Estimates for ideal, clean interfaces

Pm-3m PrHg(110) on Fm-3m PbSe(110) / surrogate r2SCAN+rVV10 (remark: this method failed a lab check: work of separation) / work of separation 1.32 J/m²
monoclinic MoO2(10-1) grown on tetragonal FePd(101) / surrogate r2SCAN+rVV10 / work of separation 1.73 J/m²